Machine-learning estimates, not calculations

{"compound": "P-3m1 Ge2Sb2Te5(0001) on F-43m ZnS(111)A", "method": "ML-estimated r2SCAN+rVV10", "W_sep [J m⁻²]": 0.3}
{"compound": "antiperovskite K3OI(100) grown on rhombohedral LaAlO3(01-12)", "method": "ML-estimated r2SCAN+rVV10", "W_sep [J m⁻²]": 1.7}
{"compound": "tetragonal Zr2Ni(110) grown on bcc Na(111)", "method": "ML-estimated r2SCAN+rVV10", "W_sep [J m⁻²]": 1.2}
{"compound": "413 MAX phase AlTi4N3(0001) grown on tetragonal HfO2(100)", "method": "ML-estimated r2SCAN+rVV10", "remark": "this method failed a lab check: work of separation", "W_sep [J m⁻²]": 2.5}
{"compound": "cubic LuMg(111) grown on rhombohedral Bi2Te3(0001)", "method": "ML-estimated r2SCAN+rVV10", "remark": "this method failed a lab check: work of separation", "W_sep [J m⁻²]": 2.5}
{"compound": "tetragonal V5Si3(110) grown on hexagonal TaSi2(10-10)", "method": "ML-estimated r2SCAN+rVV10", "W_sep [J m⁻²]": 4.3}
{"compound": "rhombohedral Ni3Se2(10-11) grown on monoclinic BiSe2(100)", "method": "ML-estimated r2SCAN+rVV10", "remark": "this method failed a lab check: work of separation", "W_sep [J m⁻²]": 1}
{"compound": "C2/m AlNbO4(001) on P63/mmc MoS2(0001)", "method": "ML-estimated r2SCAN+rVV10", "W_sep [J m⁻²]": 0.4}